Estimates, from a fitted model

# ML-estimated shear modulus [gigapascals]; ML-estimated Debye temperature Θ_D [kelvin]; ML-estimated point of fusion [kelvins]; ML-estimated formation enthalpy [eV/atom]; ML-estimated atomic volume [Å³]
Sr₂Y₂CuTe₂O₁₂ | 56 425 1747 -2.49 13.26
Co₂GeH₂O₅ | 37.2 439 1222 -1.45 10.33
Ir₀.₀₁Rh₀.₉₉ intermetallic | 153 494 2191 0.00 13.77
Ru(HoB)₂ | 72 354 1852 -0.63 15.36
Cu2SiO4 | 54 479 1477 -1.79 10.56
tantalum zirconium carbide (Ta₀.₃Zr₀.₇C₀.₉₉₄) [No. 225] | 197 660 3683 -1.02 12.32
cesium nitride (Cs₃N) | 3.83 86.5 571 -0.11 43.8
tantalum niobium carbide (Ta₀.₉₅Nb₀.₀₅C₀.₉₉) | 221 599 4003 -0.74 10.99
calcium iron fluoride (Ca₂FeF₆) | 34.6 446 1347 -3.61 13.25
strontium cadmium titanium oxide (Sr₀.₉₃Cd₀.₀₇TiO₃) | 103 505 2157 -3.41 11.91
magnesium nitride (Mg₆N₅) | 80 711 1743 -0.80 11.83
potassium calcium trifluoride | 28.1 419 1409 -3.74 16.75
Al₄As₄HgSe | 34.5 294 1512 -0.56 23.4
zinc oxide (Zn₂O) | 25.4 291 1158 -0.97 14.00
HoH1.64O0.36 | 57 398 1626 -1.34 11.58
cerium antimonide (CeSb₃) | 32.9 210 1489 -0.75 28.0
MoC | 238 756 2913 -0.19 10.25
strontium samarium gold oxide (SrSm₂Au₂O₇) | 53 328 1718 -2.28 14.22
Sm₂GeIr₂O₉ | 63 389 1685 -2.21 12.29
SrCaCrZrC₆ | 66 489 1936 -0.29 13.37
LaTaTe4 | 18.9 160 1544 -0.93 30.7
Nb0.6Ta0.4C0.99 | 210 686 3714 -0.75 10.99
MnSi0.9Ge0.1 | 104 630 1473 -0.33 12.11
ytterbium copper phosphide (YbCuP₂) | 46.6 294 1426 -0.87 16.43